# A fitted model's guesses for known or invented materials

[ML-DFT-r2SCAN] Ac2TiO4(CO3) (space group P-1, #2), at 300 K: c-axis lattice thermal conductivity = 1.81 W m⁻¹ K⁻¹
[ML-r2SCAN+rVV10] Tl2Si4N10(N2) (space group P-1, #2), at 300 K: c-axis lattice thermal conductivity = 4.0 W m⁻¹ K⁻¹
[ML-r2SCAN+U+rVV10] Li2VCuBr6 (space group C2/m), at 300 K: c-axis lattice thermal conductivity = 0.81 W m⁻¹ K⁻¹
[ML-DFT-r2SCAN] Na2La3Si4B3O18 (space group P212121, #19), at 300 K: c-axis lattice thermal conductivity = 2.19 W m⁻¹ K⁻¹
[ML-r2SCAN+U] CaSbMnFeO6 (space group Pc), at 300 K: c-axis lattice thermal conductivity = 4.2 W m⁻¹ K⁻¹
[ML-DFT-r2SCAN] Ta2O5 (space group C2/c, #15), at 300 K: c-axis lattice thermal conductivity = 9.2 W m⁻¹ K⁻¹
[ML-r2SCAN+rVV10] Sr3B2P4 (space group C2/c, #15), at 300 K: c-axis lattice thermal conductivity = 2.17 W m⁻¹ K⁻¹
[ML-DFT-r2SCAN] Sr4AlSbO8 (space group Cmmm, #65), at 300 K: c-axis lattice thermal conductivity = 5.7 W m⁻¹ K⁻¹